Estimates only: a machine-learned model predicted what each named method would give, and no value below is a calculation or measurement. Some random noise has been added.

For the best-site segregation energy (interface minus semiconductor interior) of In at a site normally held by Si at an interface site in the Zr5Ge3/Si(111) stack (remark: an idealized interface), ML-r2SCAN yields about -1.11 eV.
The table lists the ML-r2SCAN energy of segregation (dopant at the optimal interface site minus dopant in the semiconductor) for Sc on SiGe(001) with one B atom in an interstitial position at the interface (remark: an idealized interface) as about -3.72 eV.
For PdGe on Si(111) with Cu at an interstitial site at the interface (remark: an idealized interface), ML-r2SCAN gives the segregation energy (dopant energy at the best interface site minus that inside the semiconductor) as -1.3 eV.
The interface segregation energy obtained with ML-r2SCAN for an interface between ScNiGa2 and Si(001) containing the Ge-on-Si substitution (remark: an idealized interface) is -0.14 eV.
We consider a single Na interstitial at the junction of La (fcc) and Si(001) (remark: an idealized interface), for which the ML-r2SCAN interface segregation energy (referenced to the dopant inside the semiconductor, negative if the best interface site attracts it) is -0.85 eV.
Property: dopant segregation energy (best interface site relative to the semiconductor interior, negative if the interface is preferred); system: N occupying one Si site at the interface of Si(111) with an overlayer of Ni3Ge (remark: an idealized interface); ML-r2SCAN value: -1.5 eV.
Entry for interstitial H at the interface that Si(001) forms with Pd (fcc) (remark: an idealized interface): ML-r2SCAN segregation energy (energy change on moving the dopant from inside the semiconductor to its most stable interface site) = -1.0 eV.
Applied to substitutional Sb on the Si site at the interface between PdSn4 (relaxed from COD 1536196) and Si(110) (remark: an idealized interface), ML-r2SCAN gives the interfacial segregation energy (energy at the preferred interface site, taking the semiconductor interior as zero) as about -1.1 eV.
Next is the B-on-Ge substitution at the plane of contact between CoSi (FeSi type) and Ge(001) (remark: an idealized interface), where ML-r2SCAN puts the interface segregation energy (lowest-energy interface site minus semiconductor bulk site) at -0.3 eV.
The ML-r2SCAN number for the energy of segregation (dopant at the optimal interface site minus dopant in the semiconductor) of N at an interstitial site at the interface that Si(001) forms with ScPd2Ga (remark: an idealized interface) is -1.0 eV.
Note that the ML-r2SCAN segregation energy (final minus initial energy as the dopant leaves the semiconductor interior for the best interface site) for Mo3Ge (A15) on Si(001) with Be on a host lattice site at the interface (remark: an idealized interface) is -1.79 eV.
For Te on a host lattice site at the plane of contact between amorphous Al2Ti2O7 and Si(001) (remark: an idealized interface; a learned potential made the glass), the dopant segregation energy (best interface site relative to the semiconductor interior, negative if the interface is preferred) at the ML-r2SCAN level of theory is -1.1 eV.
Our ML-r2SCAN estimate of the dopant segregation energy for the Ru_i defect at an interface site in the ZrGe2/Si(001) stack (remark: an idealized interface) is about -1.8 eV.
Question: For a single Se atom replacing Si at the IrGe/Si(111) interface (remark: an idealized interface), what is the segregation energy (dopant energy at the best interface site minus that inside the semiconductor) in ML-r2SCAN? Answer: about -1.2 eV.
In the ML-r2SCAN description of a single Sn atom replacing Si placed at the Li-on-Si(001) interface (remark: an idealized interface), the dopant segregation energy (best interface site relative to the semiconductor interior, negative if the interface is preferred) is -1.4 eV.
Method: ML-r2SCAN; property: segregation energy; structure: Ga at a site normally held by Si at the boundary between Si(001) and a film of TiIr (remark: an idealized interface); value: about -1.1 eV.
For an extra Ta atom between lattice sites at the interface of Ge(111) with an overlayer of Os (remark: an idealized interface), we find the ML-r2SCAN interfacial segregation energy to be -3.0 eV.
